ML-r2SCAN+rVV10 with HSE06 band edges gives PbO(100) grown on Pb₂ZrTiO₆(110) [perovskite (100)] a valence band offset of PbO with respect to Pb₂ZrTiO₆ of -0.16 eV.
ML-r2SCAN+rVV10 with HSE06 band edges predicts that tetragonal BaTiO₃(100) grown on WSe₂(0001), fit 2 has a valence band offset of BaTiO₃ with respect to WSe₂ of -1.78 eV.